At the ML-r2SCAN+rVV10 level, aluminum(100) on a MgAl2C2(0001) substrate (remark: this method failed a lab check) shows an ideal work of separation of 1.2 J m-2.

According to ML-r2SCAN, monoclinic Zn4Ga (C2/m) has a formation energy per atom of 0.1 eV/atom.

At the ML-r2SCAN+rVV10 level, amorphous tantalum silicon aluminum zirconium oxide (Ta0.48Si0.29Al0.15Zr0.08O2.165) (remark: a learned potential made the glass) shows an elastic modulus of 82 GPa.

According to ML-r2SCAN with HSE06's shift, amorphous Ni78Ti22 oxide (remark: a learned potential made the glass; this method failed a lab check) has an estimated Tauc optical gap of 4.0 eV.

At the ML-r2SCAN level, the (02-21) face of rhombohedral Er8Sn4S15O5 (R3) (remark: 4f levels left out) shows an IP of 5.8 eV.

At the ML-HSE06 level, amorphous Si61La28Mg11 oxide (remark: a learned potential made the glass) shows an estimated bandgap energy with band tails included of 5.8 eV.

At the ML-r2SCAN+rVV10 level, the (021) face of orthorhombic Ce5Ge2Te2 (Cmce) shows a work function Φ of 3.0 eV.

At the ML-r2SCAN+rVV10 level, triclinic In(BH3)Cl3 (P-1) (remark: without LO-TO splitting) shows a highest-frequency Γ mode without LO–TO splitting of 2887 cm-1.

At the ML-r2SCAN level, tetragonal Cu2MoSe4 (I-42m) shows a shear modulus of 16 GPa.

According to ML-r2SCAN+rVV10 with HSE06 band edges, monolayer BiOI on CoSi2(111) (remark: this method failed a lab check) has a Schottky barrier to the conduction band of 0.1 eV.

According to ML-r2SCAN, Ba3Mg2Ag2P4 (P-3m1) (at 300 K) has a phonon thermal conductivity of the isotopically pure crystal of 2.6 W m⁻¹ K⁻¹.

At the ML-r2SCAN+U level, monoclinic Sr2YZr2FeO9 (P2_1/c) shows a formation energy per atom of -3.4 eV/atom.